# Machine-learning estimates for known or invented materials

Pt2LaCa [Fm-3m]
functional: ML-r2SCAN meta-GGA
C44: 25.2 GPa

Ti3Ga8NS4 [R-3m]
functional: ML-r2SCAN meta-GGA
C44: 33.9 GPa

Pd2ScY [Fm-3m]
functional: ML-r2SCAN meta-GGA
C44: 30.9 GPa

BaAg2SiSe2S2 [C2]
functional: ML-r2SCAN+rVV10 and r2SCAN
C44: 19.4 GPa

InCa2Si2 [Pbam]
functional: ML-r2SCAN meta-GGA
C44: 41.8 GPa

Fe9Nb4Ta2Si3 [P4/mmm]
functional: ML-r2SCAN meta-GGA
C44: 120.4 GPa

Hf2ZnCa6 [P-31m]
functional: ML-r2SCAN meta-GGA
C44: 16.4 GPa

YbLiSiO4 [Pnma]
functional: ML-r2SCAN meta-GGA
C44: 55.5 GPa

WTi8Sc2SeN9 [C2/m]
functional: ML-r2SCAN meta-GGA
C44: 155.0 GPa

Ga10PdY2 [I4/mmm]
functional: ML-r2SCAN meta-GGA
C44: 32.1 GPa

RhBa2PO6 [Fm-3m]
functional: ML-r2SCAN meta-GGA
C44: 108.1 GPa

UHo2S2O11 [P1]
functional: ML-r2SCAN+rVV10
C44: 47.9 GPa

Ga2TeS2 [Cc]
functional: ML-r2SCAN meta-GGA
C44: 24.7 GPa

C3H6LiO7V [P-1]
functional: ML-r2SCAN+rVV10
C44: 12.4 GPa

Pt2SnMg [Cmcm]
functional: ML-r2SCAN meta-GGA
C44: 42.7 GPa

VTaGe2 [P21/m]
functional: ML-r2SCAN meta-GGA
C44: 107.9 GPa

GaZnRh2Ca [I-4m2]
functional: ML-r2SCAN meta-GGA
C44: 25.6 GPa

Ni2Ir3Nb [P4/mmm]
functional: ML-r2SCAN meta-GGA
C44: 172.7 GPa

LaVTe2O8 [C2]
functional: ML-r2SCAN+U
C44: 30.2 GPa

AgRhBa [P-6m2]
functional: ML-r2SCAN meta-GGA
C44: 18.7 GPa

NbAgS2 [P63mc]
functional: ML-r2SCAN+rVV10
C44: 16.7 GPa

Ga8Y3Ba3Si8 [P4/mmm]
functional: ML-r2SCAN meta-GGA
C44: 42.7 GPa

BaTeNi [C2/m]
functional: ML-r2SCAN+rVV10
C44: 25.7 GPa

V2Ru3 [I4/mmm]
functional: ML-r2SCAN meta-GGA
C44: 115.7 GPa

In3Ge3Pt5Rh5 [P4/mmm]
functional: ML-r2SCAN meta-GGA
C44: 67.8 GPa

Sn2AlZnGe4 [I-42m]
functional: ML-r2SCAN+rVV10
C44: 25.9 GPa

La6GeSb2 [P6/mmm]
functional: ML-r2SCAN+rVV10
C44: 28.2 GPa

NbNaF6 [R-3]
functional: ML-r2SCAN meta-GGA
C44: 14.5 GPa

CrLiN4 [P2/m]
functional: ML-r2SCAN meta-GGA
C44: 41.7 GPa

MgCu4Te5 [R3m]
functional: ML-r2SCAN+rVV10
C44: 9.4 GPa

Ba2Ti12Al5 [R-3m]
functional: ML-r2SCAN meta-GGA
C44: 41.4 GPa

LiAl2Ag2Ca [P4/mmm]
functional: ML-r2SCAN meta-GGA
C44: 30.8 GPa